| formula | theory | ΦBn [eV] |
|---|---|---|
| copper(111) on a TiO2-ended barium titanate (001) (cubic perovskite type) substrate | ML-r2SCAN+rVV10 with HSE06 band edges | 0.0 |